Sr3Ca2WO9 (space group C2, No. 5)
functional: ML-r2SCAN+U
K/G: 2.10

C2H9N5O7 (space group P-1)
functional: ML-r2SCAN+rVV10
K/G: 2.44

C11H15CrO2 (space group P2_1, No. 4)
functional: ML-r2SCAN+rVV10
K/G: 1.97

Y2ZnAu3 (space group P4mm, No. 99)
functional: ML-r²SCAN
K/G: 2.96